Machine-learning estimates, not calculations

1. Na(110) [Im-3m] on Ti5Al2C3(0001) [R-3m]: ML-estimated r2SCAN+rVV10 interfacial work of separation 1.23 J/m^2
2. NiGe(001) [Pnma] on Co2MnGe(100) [Fm-3m]: ML-estimated r2SCAN+rVV10 interfacial work of separation 3.58 J/m^2
3. NdCd(110) [Pm-3m] on Mg2Sn(110) [Fm-3m]: ML-estimated r2SCAN+rVV10 (remark: this method failed a lab check: work of separation) interfacial work of separation 1.46 J/m^2
4. Fm-3m La(111) on R-3m KErTe2(10-14): ML-estimated r2SCAN+rVV10 (remark: this method failed a lab check: work of separation) interfacial work of separation 1.24 J/m^2
5. Hf5Ge3(10-10) [P6_3/mcm] on MgPd(110) [Pm-3m]: ML-estimated r2SCAN+rVV10 interfacial work of separation 3.23 J/m^2
6. YB2(11-20) [P6/mmm] on BaB2Se6(001) [Cmce]: ML-estimated r2SCAN+rVV10 (remark: this method failed a lab check: work of separation) interfacial work of separation 2.04 J/m^2
7. Pt(111) [Fm-3m] on PdTe2(0001) [P-3m1]: ML-estimated r2SCAN+rVV10 interfacial work of separation 2.1 J/m^2
8. I4/mmm NbPd3(112) on Fm-3m K2SiF6(111): ML-estimated r2SCAN+rVV10 (remark: this method failed a lab check: work of separation) interfacial work of separation 0.41 J/m^2
9. Rh(001)/Y2O3(110) (bixbyite type) stack: ML-estimated r2SCAN+rVV10 (remark: this method failed a lab check: a work of adhesion's change between two substrates) interfacial work of separation 1.76 J/m^2
10. BaCl2(001) [Pnma] on RbDyO2(10-14) [R-3m]: ML-estimated r2SCAN+rVV10 interfacial work of separation 0.64 J/m^2
11. Ta2N(0001) [P-31m] on BaO(100) [Fm-3m]: ML-estimated r2SCAN+rVV10 (remark: this method failed a lab check: work of separation) interfacial work of separation 1.61 J/m^2
12. Ti5Si3(10-10) [P6_3/mcm] on ZrO2(110) [Fm-3m]: ML-estimated r2SCAN+rVV10 (remark: this method failed a lab check: work of separation) interfacial work of separation 2.93 J/m^2